Estimates for ideal, clean interfaces

Re (0001)/RbLaO2 (10-14) junction; ML-r2SCAN+rVV10 (remark: this method failed a lab check: work of separation); ideal work of separation (W_sep) 0.9 J/m2
TaTe2 (20-1)/CuAu (101) junction; ML-r2SCAN+rVV10; ideal work of separation (W_sep) 1 J/m2
YB2 (11-20)/Ca3WO6 (010) junction; ML-r2SCAN+rVV10 (remark: this method failed a lab check: work of separation); ideal work of separation (W_sep) 2.4 J/m2
Pm-3m ScPt3(100) on Pnma FeB(110); ML-r2SCAN+rVV10; ideal work of separation (W_sep) 3.5 J/m2
La2BiO2 (101)/Co2MnSn (110) junction; ML-r2SCAN+rVV10; ideal work of separation (W_sep) 1.7 J/m2
Ir (110)/CaF2 (111) junction; ML-r2SCAN+rVV10 (remark: this method failed a lab check: work of separation); ideal work of separation (W_sep) 0.6 J/m2
PtSb (10-10)/TiAlN2 (110) [rock salt (100)] junction; ML-r2SCAN+rVV10; ideal work of separation (W_sep) 1 J/m2
LaCu2 (0001)/HfSe2 (0001) junction; ML-r2SCAN+rVV10 (remark: this method failed a lab check: work of separation); ideal work of separation (W_sep) 1.4 J/m2
MoP (0001)/SrZnO2 (100) junction; ML-r2SCAN+rVV10 (remark: this method failed a lab check: work of separation); ideal work of separation (W_sep) 2.1 J/m2
TiSb2 (101)/RbTmO2 (10-11) junction; ML-r2SCAN+rVV10 (remark: this method failed a lab check: work of separation); ideal work of separation (W_sep) 1.1 J/m2
Hf (0001)/wurtzite CuI (10-10) junction; ML-r2SCAN+rVV10 (remark: this method failed a lab check: work of separation); ideal work of separation (W_sep) 2.1 J/m2
Ca (001) in contact with LaB6 (111) (calcium hexaboride type); ML-r2SCAN+rVV10 (remark: this method has passed no lab check, and failed one on pairs that react); separation work 1.4 J/m2
PtS2 (0001)/PbS (100) junction; ML-r2SCAN+rVV10; ideal work of separation (W_sep) 0.4 J/m2
Au (110)/Pb2ZrTiO6 (110) [perovskite (100)] junction; ML-r2SCAN+rVV10 (remark: this method failed a lab check: work of separation); ideal work of separation (W_sep) 1 J/m2
MgPd (111)/Mg3Sb2 (0001) junction; ML-r2SCAN+rVV10 (remark: this method failed a lab check: work of separation); ideal work of separation (W_sep) 2.4 J/m2
Pt6Si5 (001)/RbDyO2 (0001) junction; ML-r2SCAN+rVV10 (remark: this method failed a lab check: work of separation); ideal work of separation (W_sep) 0.7 J/m2
Cu3Au (110)/cubic C (110) junction; ML-r2SCAN+rVV10 (remark: this method failed a lab check: work of separation); ideal work of separation (W_sep) 3.4 J/m2
P6/mmm TaB2(10-12) on Pbcm PbO(100); ML-r2SCAN+rVV10 (remark: this method failed a lab check: work of separation); ideal work of separation (W_sep) 1 J/m2
RuAl (110) in contact with VSi2 (11−21) (C40 type); ML-r2SCAN+rVV10 (remark: this method has passed no lab check, and failed one on pairs that react); separation work 4 J/m2
Cmcm ScGe(010) on P63/mcm Ti5Si3(0001); ML-r2SCAN+rVV10; ideal work of separation (W_sep) 2.4 J/m2
NdGa2 (10-11)/ZnSnAs2 (110) junction; ML-r2SCAN+rVV10 (remark: this method failed a lab check: work of separation); ideal work of separation (W_sep) 1.6 J/m2
P-31m InSiTe3(0001) on P63/mmc MnTe(0001); ML-r2SCAN+rVV10; ideal work of separation (W_sep) 0.3 J/m2
MnSb (10-10)/Zr (0001) junction; ML-r2SCAN+rVV10; ideal work of separation (W_sep) 2.8 J/m2
Pm-3m FeNi3(111) on Pnma GeS(100); ML-r2SCAN+rVV10 (remark: this method failed a lab check: work of separation); ideal work of separation (W_sep) 1.6 J/m2